crystal	symmetry	theory	bulk modulus B0 [GPa]
Sc2DyGe2	#139	ML-DFT-r2SCAN	83
Cu6Mn3Eu4Si5Te9S11	#2	ML-DFT-r2SCAN	40.9
Sn2BaRb2Te11O4	#8	ML-r2SCAN+rVV10	21.0
TiEr2	#12	ML-DFT-r2SCAN	54